All values below are estimates from a machine-learned model of what the named method would give, not calculations or measurements. Some random noise has been added.

Turning to interstitial Al at the interface of Ge(110) with an overlayer of AuGa (relaxed from COD 9008926) (remark: an idealized interface), the ML-predicted r2SCAN interface segregation energy amounts to about -1.68 eV.
With ML-predicted r2SCAN, the segregation energy (best interface site versus semiconductor bulk, negative values favour pile-up) for substitutional N on the Si site at an interface site in the Ni3Ge/Si(111) stack (remark: an idealized interface) is about -1.5 eV.
ML-predicted r2SCAN | substitutional N on the Si site where YSb meets Si(111) (remark: an idealized interface) | bulk-to-interface transfer energy (dopant energy at the best interface site minus that in the semiconductor) | -3.0 eV
In this work, the interfacial segregation energy (energy at the preferred interface site, taking the semiconductor interior as zero) for the C_i defect where TiCu (relaxed from COD 1524654) meets Si(001) (remark: an idealized interface) at the ML-predicted r2SCAN level is -4.31 eV.
With ML-predicted r2SCAN, the dopant segregation energy (positive if the dopant prefers the semiconductor interior to every interface site) for NiAs2 on Si(001) with Mg occupying one Si site at the interface (remark: an idealized interface) is -2.65 eV.
The ML-predicted r2SCAN number for the segregation energy (energy change on moving the dopant from inside the semiconductor to its most stable interface site) of N occupying one Si site at the buried interface of PdAs2-covered Si(001) (remark: an idealized interface) is -2.8 eV.
With the ML-predicted r2SCAN functional, the bulk-to-interface segregation energy for a single Se atom replacing Si at the boundary between SiGe(110) and a film of RhGa (relaxed from COD 1540930) (remark: an idealized interface) works out to about -1.6 eV.
The ML-predicted r2SCAN prediction for the interfacial dopant segregation energy of a single S interstitial where ScGe (CrB type) meets SiGe(001) (remark: an idealized interface) is -2.21 eV.
The ML-predicted r2SCAN number for the minimum segregation energy (interface minus semiconductor interior, at the most favourable site) of a single N atom replacing Si at the EuSi2/Si(001) interface (remark: an idealized interface) is -4.3 eV.
The entry for the Cl_i defect in the interfacial region of Ta5Si3/Si(111) (remark: an idealized interface) records the ML-predicted r2SCAN bulk-to-interface transfer energy (dopant energy at the best interface site minus that in the semiconductor) as about -1.0 eV.
Evaluating the interfacial dopant segregation energy for an extra B atom between lattice sites at the interface of amorphous Sc0.9Hf0.1O1.55 on Si(001) (remark: an idealized interface; a learned potential made the glass) with ML-predicted r2SCAN gives -2.5 eV.
What does ML-predicted r2SCAN give for the best-site segregation energy (interface minus semiconductor interior) of an extra B atom between lattice sites at the IrGe (MnP type)/Si(111) interface (remark: an idealized interface)? -2.66 eV.
Modelling the W interstitial at the boundary between Si(001) and a film of amorphous Hf2La2O7 (remark: an idealized interface; a learned potential made the glass) with ML-predicted r2SCAN, one finds that the bulk-to-interface segregation energy is about 0.4 eV.
We report the ML-predicted r2SCAN segregation energy (negative when the best interface site is more stable than a site inside the semiconductor) for an interface between Ag and Si(110) containing an interstitial Pd atom (remark: an idealized interface) as about -1.8 eV.
